Estimates from a network trained on simulations (not first-principles results).

Crystal  Symmetry  Functional  Hole mass [mₑ]
Cd3Sb2O6  P-1  ML-r²SCAN  1.98
La2Te3  P2_1/m  ML-r²SCAN+rVV10  0.69
Ba3GdScS6  R-3c  ML-r²SCAN+rVV10  1.50
SrTe3O7  P2_1/c  ML-r²SCAN  5.0
C8H9BrF3NO  P1  ML-r²SCAN+rVV10  10.2
LaNa(AsO4)2  P-3m1  ML-r²SCAN  4.3
C18H16HfN5O4  P-1  ML-r²SCAN+rVV10  11.9
BeCd2SiSe4  F222  ML-r²SCAN+rVV10  0.64
BaLaMgPuO6  I-4  ML-r²SCAN  10.2
BeZnAg2F6  R-3c  ML-r²SCAN  11.3
Na2Li3Fe5O10  P-1  ML-r²SCAN+U  4.1
BaTiS3  Im-3  ML-r²SCAN+rVV10  0.69
GaV2O4  C2/c  ML-r²SCAN+U  4.0
AgSeO4  C2/c  ML-r²SCAN  3.9
SrAg2P4O12  P-4  ML-r²SCAN  8.1
Bi3As2PBr6Cl12  C2  ML-r²SCAN+rVV10  3.7